Estimates, from a fitted model

# ML-estimated band gap E_g [eV]; ML-estimated melting point [kelvin]; ML-estimated Debye temperature [K]; ML-estimated highest Γ-point phonon frequency [cm⁻¹]; ML-estimated bulk modulus [GPa]
ordered Rb2Te0.5S0.5: 2.62 1008 139 140 15
CdY2Te4: 1.19 1533 171 186 45
Pr2GdO4Br (P4/mmm): 4.10 2097 303 551 80
TlNbCs2Se4: 2.18 1052 116 292 16
Zn1.1Ga1.8Si0.02Ge0.08O4: 4.55 1870 518 750 180
Sr2V0.98As0.02O4: 0.26 2058 483 615 130
LaTlS2: 2.46 1495 195 238 40
Ca2BaGe2O7: 5.03 1758 394 853 80